Estimated by a model fitted to DFT

| formula | symmetry | system | theory | remark | result |
|---|---|---|---|---|---|
| o-hafnium dioxide | Pca21 | La_Hf-F_i associate | ML-estimated HSE06 | - | pair binding energy (> 0 is attractive) for La_Hf′ + F_i′ ⇌ (La_Hf–F_i)′′ 0.47 eV |
| 4H-silicon carbide | - | defect pair of a F-on-C substitution and vanadium at an interstitial site | ML-predicted HSE06 | shallow levels aren't counted | ε(5+/4+) − Ev 0.01 eV |